Machine-learning estimates, not calculations

CsCl-type SmRh (111)/1T-PdTe2 (0001) by estimated r2SCAN+rVV10 => work of separation 2.26 J/m²
cubic TbHg (111)/rhombohedral PdCoO2 (0001) by estimated r2SCAN+rVV10 => work of separation 4.63 J/m²